formula, method, remark, conduction band offset E_c(Ba0.5Ca0.5ZrO3) − E_c(SrSnO3) [eV]
SrSnO3/Ca0.5Ba0.5ZrO3 heterostructure on SrTiO3(001), an ML model of a dielectric-dependent hybrid + spin-orbit coupling, this method failed a lab check, 1.22